Machine-learning estimates, not calculations

* wurtzite GaN, Se_N substitution next to a V_Ga vacancy: ML-predicted HSE06 (remark: shallow levels aren't counted) thermodynamic charge transition level (+1/0) from the valence band 0.98 eV
* β-Si3N4, one K atom in an interstitial position with C at a site normally held by N as its nearest neighbour: estimated HSE06 (remark: shallow levels aren't counted) (+1/0) level measured from the valence band maximum 1.28 eV
* h-BN (P63/mmc), H_i interstitial beside a lithium atom occupying a boron site: ML-predicted HSE06 (remark: shallow levels aren't counted) transition level for +1/0 relative to the VBM 0.63 eV
* zinc-blende GaAs, Si_Ga substitutional defect in the first coordination shell of the Mn_i defect: estimated HSE06 (remark: shallow levels aren't counted) (+2/+1) level measured from the valence band maximum 0.52 eV
* 4H-SiC, P on C's site next to a vacancy of C: ML-HSE06 (remark: shallow levels aren't counted) E(+1/0) − E_VBM 2.06 eV
* monoclinic ZrO2, 1NN complex of P occupying one O site with a single In atom replacing Zr: ML-estimated HSE06 (remark: shallow levels aren't counted) position of the +4/+2 level above the VBM 2.39 eV
* bixbyite In2O3 (Ia-3), Ag on In's site next to Si on In's site: ML-HSE06 (remark: shallow levels aren't counted) ε(0/-1) referenced to the valence band edge 1.3 eV
* ZrSiO4 (I41/amd), complex of a beryllium atom occupying a silicon site and a nitrogen interstitial: ML-predicted HSE06 (remark: shallow levels aren't counted) -1/-2 charge-state transition energy above the VBM 4 eV
* low quartz (SiO2), interstitial Na adjacent to an interstitial Cu atom: ML-HSE06 (remark: shallow levels aren't counted) transition level for 0/-2 relative to the VBM 7.69 eV
* HfSiO4 (I41/amd), Al at a Si site next to a Sc atom occupying a Si site: ML-HSE06 (remark: shallow levels aren't counted) +2/+1 thermodynamic level (from VBM) 0.12 eV
* zinc-blende InP (F-43m), interstitial Cr beside an In atom occupying a P site: ML-estimated HSE06 (remark: shallow levels aren't counted) +1/0 charge-state transition energy above the VBM 0.59 eV
* diamond cubic silicon, substitutional Au complexed with substitutional vanadium: surrogate HSE (remark: shallow levels aren't counted) (1+/0) CTL above the VBM 0.08 eV